{"compound": "Hf2Zn", "space_group": "I4/mcm", "method": "ML-r²SCAN", "bulk modulus [GPa]": 119}
{"compound": "CrHfSbO6", "space_group": "P4_2nm", "system": "evaluated at temperature T = 300 K", "method": "ML-r2SCAN+U", "isotopically pure lattice thermal conductivity [W/(m K)]": 21}
{"compound": "amorphous Si0.77Sc0.23O1.885", "method": "ML-r²SCAN", "remark": "a learned potential made the glass", "formation energy [eV/atom]": -3.1}
{"compound": "FrAm2Cl8", "space_group": "C2/m", "system": "neutral Cl vacancy defect (Vac_Cl), Cl-rich", "method": "ML-r2SCAN+rVV10", "formation energy [eV]": 0.9}
{"compound": "Cs2NaScF6", "space_group": "P1", "method": "an ML model of an optimally tuned hybrid with spin-orbit coupling", "predicted band gap [eV]": 11.3}
{"compound": "R-3m Bi(0001) on P63mc AlN(10-10)", "method": "ML-r2SCAN+rVV10 with HSE06 band edges", "remark": "this method failed a lab check", "electron barrier [eV]": 3.1}
{"compound": "HfTi3O8", "space_group": "C222", "method": "ML-r2SCAN+rVV10", "predicted band gap [eV]": 2.8}
{"compound": "In", "space_group": "I4/mmm", "system": "dilute-limit P incorporation", "method": "ML-r²SCAN", "heat of solution from its element [eV]": 0.9}
{"compound": "K2Ca(TeO3)2", "space_group": "R-3m", "method": "ML-r2SCAN+U", "shear modulus [GPa]": 19}
{"compound": "NdSbGa2O6", "space_group": "R3", "method": "ML-HSE", "remark": "4f levels left out", "predicted band gap [eV]": 4.0}
{"compound": "CuInSe2(01-1) slab", "space_group": "P-1", "method": "an ML model of the study of adsorption in HSE06+D4 (starting from r2SCAN's structures)", "adsorption energy of CO by HSE06+D4 [eV]": -0.5}
{"compound": "Zn2Ca8In", "space_group": "C2/m", "method": "ML-r²SCAN", "bulk modulus [GPa]": 25}
{"compound": "amorphous Si0.7Y0.17Mg0.07Ti0.06O1.845", "method": "an ML model of a learned potential", "density [g/cm³]": 2.8}
{"compound": "PbTi0.75Zr0.25O3/LaScO3 heterojunction, pseudomorphic on Sr0.5Pb0.5SnO3(001)", "method": "an ML model of a dielectric-dependent hybrid + spin-orbit coupling", "remark": "this method failed a lab check", "hole barrier from the first layer into the second [eV]": 1.0}
{"compound": "CaZnV2O7", "space_group": "P2_1/c", "method": "ML-r²SCAN", "electron effective mass [m_e]": 7}
{"compound": "Cu2WS4", "space_group": "I-42m", "system": "P substituting for S (P_S)", "method": "ML-HSE", "remark": "further charges may be stable", "transition level above valence band (0/-1) [eV]": 1.2}
{"compound": "GaAs/Si0.625Ge0.375 on Si0.46875Ge0.53125(001)", "method": "ML-HSE06 + spin-orbit coupling", "remark": "this method failed a lab check", "electron barrier from the first layer into the second [eV]": -0.3}
{"compound": "HoPo(111) slab", "space_group": "Fm-3m", "method": "ML-r2SCAN+rVV10", "work function [eV]": 4.0}
{"compound": "Co2HfB", "space_group": "P4/mmm", "method": "ML-r²SCAN", "shear modulus [GPa]": 111}
{"compound": "InAl2CrS6", "space_group": "C2/c", "system": "Si substituting for Al (Si_Al)", "method": "ML-HSE", "remark": "further charges may be stable", "transition level above valence band (+1/0) [eV]": 2.1}
{"compound": "amorphous Zr41Ta32La27 oxide", "method": "ML-r2SCAN+rVV10", "remark": "a learned potential made the glass", "density [g/cm³]": 6.6}
{"compound": "Ga0.8125In0.1875As/InP0.4375As0.5625 heterojunction, pseudomorphic on ZnSe(110)", "method": "ML-HSE06 + spin-orbit coupling", "remark": "this method failed a lab check", "electron barrier from the first layer into the second [eV]": -0.2}
{"compound": "Lu2Zn2O5(101) slab", "space_group": "P2_1/c", "system": "from the bulk band edges", "method": "ML-HSE", "ionization potential [eV]": 6.5}
{"compound": "YRu2BC", "space_group": "Cmcm", "method": "ML-r²SCAN", "shear modulus [GPa]": 82}
{"compound": "Zr3Al3C5(0001)/Nb3Pt(110) stack", "method": "ML-r2SCAN+rVV10", "remark": "this method failed a lab check", "work of separation [J/m²]": 3.8}
{"compound": "Ti3N(01-13) slab", "space_group": "P-3m1", "method": "ML-GGA-PBEsol", "surface energy [J/m2]": 2.2}
{"compound": "ZrN(100)/single-layer h-BN", "method": "ML-r2SCAN+rVV10 with HSE06 band edges", "remark": "this method failed a lab check", "electron barrier [eV]": 0.7}
{"compound": "Ra2Ge3O8", "space_group": "C2/m", "system": "neutral O vacancy defect (Vac_O), O-rich", "method": "ML-HSE", "formation energy [eV]": 4.0}
{"compound": "In0.4375Ga0.5625As/Al0.6875Ga0.3125As on In0.625Ga0.375As(001)", "method": "ML-HSE06 + spin-orbit coupling", "remark": "this method failed a lab check", "electron barrier from the first layer into the second [eV]": 0.7}
{"compound": "β-Al1.25In0.5Ga0.25O3/β-Al0.75In0.5Ga0.75O3 heterojunction, pseudomorphic on β-Al0.5Ga1.5O3(010)", "method": "an ML model of a dielectric-dependent hybrid + spin-orbit coupling", "remark": "this method failed a lab check", "hole barrier from the first layer into the second [eV]": -0.2}
{"compound": "ZnTa2O6", "space_group": "Imm2", "system": "vacancy-mediated Zn self-diffusion, ion charge: 2, path: the easiest", "method": "ML-HSE06 on a learned potential's paths", "migration barrier [eV]": 1.5}
{"compound": "amorphous SiO2/HfO2 with an oxide layer of 75% Mo and 25% Th", "method": "ML-r²SCAN", "remark": "a learned potential made the glass; this method failed a lab check; the HfO2 is largely crystalline", "threshold shift [V]": -0.26}